All values below are estimates from a machine-learned model of what the named method would give, not calculations or measurements. Some random noise has been added.

Result for a single S atom replacing Si at the interface of SiGe3(001) with an overlayer of a-Ta0.8Zr0.2O2.4 (remark: an idealized interface; a learned potential made the glass), surrogate r²SCAN level, best-site segregation energy: -1.7 eV.
Entry for a substitutional C atom at the interface of Pt2Ge (Fe2P type) on Si(001) (remark: an idealized interface): surrogate r²SCAN dopant segregation energy (positive if the dopant prefers the semiconductor interior to every interface site) = -0.43 eV.
Applied to interstitial H at the interface between a-Al2O3 and Si(001) (remark: an idealized interface; a learned potential made the glass), surrogate r²SCAN gives the bulk-to-interface transfer energy (dopant energy at the best interface site minus that in the semiconductor) as -1.2 eV.
If you need the segregation energy (best interface site versus semiconductor bulk, negative values favour pile-up) for an extra Co atom between lattice sites at the plane of contact between NiGa and Si(001) (remark: an idealized interface), surrogate r²SCAN gives -1.37 eV.
The surrogate r²SCAN result for the segregation energy (best interface site versus semiconductor bulk, negative values favour pile-up) of interstitial Zr at an interface site in the IrSn2/Ge(110) stack (remark: an idealized interface) is -2.59 eV.
For the segregation energy (final minus initial energy as the dopant leaves the semiconductor interior for the best interface site) of the MoSi2/Ge(001) heterointerface hosting one H atom in an interstitial position (remark: an idealized interface), surrogate r²SCAN yields about -1.24 eV.
In surrogate r²SCAN, the bulk-to-interface segregation energy associated with the VGe2/Si(001) interface with a single S atom replacing Si (remark: an idealized interface) is about -2.7 eV.
The surrogate r²SCAN data give the interface segregation energy (referenced to the dopant inside the semiconductor, negative if the best interface site attracts it) for substitutional B where Tl meets Si(001) (remark: an idealized interface) as about -0.10 eV.
For an interstitial W atom at an interface site in the Sc3In/Si(110) stack (remark: an idealized interface), the surrogate r²SCAN segregation energy per dopant atom is about -1.43 eV.
Modelling Al on a host lattice site where Ni2Si meets SiGe(110) (remark: an idealized interface) with surrogate r²SCAN, one finds that the segregation energy is -1.0 eV.
Note that the surrogate r²SCAN segregation energy for the Mo3Ge/Si(111) heterointerface hosting interstitial Cl (remark: an idealized interface) is about -2.8 eV.
